A fitted model's guesses (not simulated directly):

1. AuAgIr2Ti3(100) surface (Cmmm, No. 65): ML-r2SCAN work function φ 4.23 eV
2. SnV3(010) surface (Cmcm, No. 63): ML-r2SCAN work function φ 4.66 eV
3. RuHfRh2(102) surface (I4/mmm, No. 139): ML-r2SCAN work function φ 4.26 eV
4. Hf2PtAl2 (P4/mbm), (110) surface: ML-r2SCAN work function φ 3.81 eV